Compound  Space group  Method  Optical reflectivity R at 450 nm [%]
TiNb₂ZnGeIr₅  Pbam, No. 55  ML-r²SCAN  55.8
NbRuAuB₂  I4̄m2, No. 119  ML-r²SCAN  52.3
BaRh2InSn  P4/nmm  ML-r²SCAN  51.8
Tb₂YIn₆Bi₉  Fmm2, No. 42  ML-r²SCAN+rVV10  65.0
BaMn₂Al₂  I4/mmm, No. 139  ML-r²SCAN  46.8
CuPd₃O₄  P4₂/m, No. 84  ML-r²SCAN  35.5
EuZrZn₂Ga₂  I4/mmm, No. 139  ML-r²SCAN  46.4
Ca3AuSn3Ge2  P-62m  ML-r²SCAN  57.0
Zr₅Ru₃  P4/mmm, No. 123  ML-r²SCAN  52.7
Sr₃Pd₆PtB₂  R3̄m, No. 166  ML-r²SCAN  48.0
Zr₂Ge₃  Fdd2, No. 43  ML-r²SCAN  51.8
OV₂Ni₉  P4/mmm, No. 123  ML-r²SCAN  67.7
Zn₂Ni₅Sn  Pbam, No. 55  ML-r²SCAN  46.5
Cs₆Sn₁₅Rh₆Au₂  R3̄, No. 148  ML-r²SCAN  47.7
Mg₂Pd₄GaMn  P3̄m1, No. 164  ML-r²SCAN  46.6
La₆AlCu₉Si₂  R32, No. 155  ML-r²SCAN  50.9
La5Mg2Co4Ir4Pd8  Cmmm  ML-r²SCAN  53.2
Ba₂NiRh₃V₄  P4̄m2, No. 115  ML-r²SCAN  50.4
Al₃Si₆PtAu₁₂  P3̄, No. 147  ML-r²SCAN  58.9
CaGaBi₂  P4/nmm, No. 129  ML-r²SCAN+rVV10  63.2
Ni₂Zn₃Al₈  C2/m, No. 12  ML-r²SCAN  67.7
SrZnCd₂In₂Sn₆Au₇  I4̄m2, No. 119  ML-r²SCAN  65.8
SrAuSc₄  Pmma, No. 51  ML-r²SCAN  49.7
VFe₂C  Cmcm, No. 63  ML-r²SCAN  54.6